# ML estimates for real and hypothetical materials

When Li₅Fe₃O₈ (C2, No. 5) is calculated with ML-r2SCAN+U, the predicted band-gap energy is 0.8 eV.